Approximate values: calculated results with some random noise added.

Modelling the C-C pair (C_Al–C_Al) in alpha-Al₂O₃ (remark: the host may rearrange around C_Al–C_Al(0); C_Al–C_Al(0) may not be converged) with approximate HSE06, one finds that the binding energy (positive if they attract) (between neutral defects) is about 6.08 eV.
Approximate HSE06 | the La-Nb pair (La_Sr–Nb_Ti) in tetragonal SrTiO₃ (remark: sensitive to the host's soft mode; the perfect host can distort, which the reference lacks) | binding energy (positive if they attract) (between neutral defects) | about -0.4 eV
For the Si-Si pair (Si_Sb–Si_Sb) in zinc-blende GaSb, the binding energy (positive if they attract) (between neutral defects) expected from approximate HSE06 is -1.1 eV.
Approximate HSE06 predicts the binding energy (positive if they attract) (between neutral defects) for the P-P pair (P_C–P_Si) in 4H-SiC to be 0.80 eV.
Using approximate HSE06, we find that the binding energy (positive if they attract) (between neutral defects) for the H-N pair (Hᵢ–Nᵢ) in 4H-SiC (remark: N_i can rearrange into a lower defect) is about 3.8 eV.
Method: approximate HSE06; property: binding energy (positive if they attract) (between neutral defects); structure: N on C's site next to Ti on Si's site in 4H-SiC (P63mc); value: 1.6 eV.
Going by approximate HSE06, the binding energy (positive if they attract) (between neutral defects) for the As-C pair (As_Ga–C_As) in zinc-blende GaAs should be about 1.0 eV.
Applied to the F-H pair (F_O–Hᵢ) in InGaZnO₄ (P2/m, No. 10, ordered alloy), approximate HSE06 gives the binding energy (positive if they attract) (between neutral defects) as 0.01 eV.
This section concerns the C-C pair (Cᵢ–Cᵢ) in diamond cubic Si, whose binding energy (positive if they attract) (between neutral defects) in approximate HSE06 is 3.16 eV.
Turning to Sc on Hf's site next to Ta on Hf's site in HfZrO4 (Pc, an ordered alloy), the approximate HSE06 binding energy (positive if they attract) (between neutral defects) amounts to 3.91 eV.
Approximate HSE06 predicts the binding energy (positive if they attract) (between neutral defects) for the Cl-H pair (Cl_Te–Hᵢ) in ZnTe (F4̄3m, No. 216) to be 2.8 eV.
Applied to the In-Na pair (In_Si–Naᵢ) in diamond cubic Si (Fd3̄m, No. 227), approximate HSE06 gives the binding energy (positive if they attract) (between neutral defects) as about 2.2 eV.
The binding energy (positive if they attract) (between neutral defects) obtained with approximate HSE06 for the C-vacancy pair (C_O–V_O) in α-quartz SiO₂ (P3₂21, No. 154) (remark: C_O–v_O(0) has rearranged away from the named sites) is about 1.04 eV.
